{"formula": "hexagonal Ge4B2Ir9Pd3", "sg": "P-62m, #189", "xc": "ML-r2SCAN, quasi-harmonic to first order", "r²SCAN orientation-averaged coefficient of linear thermal expansion at 300 K [10⁻⁶/K]": 8.5}